ML-r2SCAN+rVV10 gives TaIrFe3Ge (space group P63mc) a lead of parallel spins over the best other order of -8 meV per magnetic atom. ML-r2SCAN meta-GGA gives monoclinic Pt4VMg2 (space group Cm, #8) a lead of parallel spins over the best other order of -31 meV per magnetic atom. ML-r2SCAN+U predicts that monoclinic S2MnO3 (space group Cc, #9) has a lead of parallel spins over the best other order of -17 meV per magnetic atom. ML-HSE06 hybrid DFT gives monoclinic Cu3TlO6 (space group C2/m, #12) a lead of parallel spins over the best other order of -12 meV per magnetic atom.